Neural-network predictions for possibly hypothetical materials

Task: estimate the ML-r2SCAN meta-GGA result for amorphous Si82Te12La6 oxide (remark: a learned potential made the glass).
Answer: static dielectric constant 5.6

Q: What does ML-r2SCAN meta-GGA give for Nb0.62S0.22Si0.08Te0.08 glass (remark: a learned potential made the glass)?
A: The static dielectric constant is 19.

Task: estimate the ML-r2SCAN meta-GGA result for silicon calcium oxynitride glass (Ca/(Si+Ca) = 0.12, N/(N+O) = 0.18) (remark: a learned potential made the glass).
Answer: static dielectric constant 5.8

Task: estimate the ML-r2SCAN meta-GGA result for amorphous Ge25Hf11Ga8Te56 (remark: a learned potential made the glass).
Answer: static dielectric constant 23

Q: What does ML-r2SCAN meta-GGA give for amorphous Si82P9Ca9 oxide (remark: a learned potential made the glass)?
A: The static dielectric constant is 4.6.

Q: What does ML-r2SCAN meta-GGA give for amorphous Si50Ba39Mg11 oxide (remark: a learned potential made the glass)?
A: The static dielectric constant is 10.

Task: estimate the ML-r2SCAN meta-GGA result for W0.46S0.45Te0.09 glass (remark: a learned potential made the glass).
Answer: static dielectric constant 16

Task: estimate the ML-r2SCAN meta-GGA result for amorphous Ti76Al24 oxide (remark: a learned potential made the glass).
Answer: static dielectric constant 24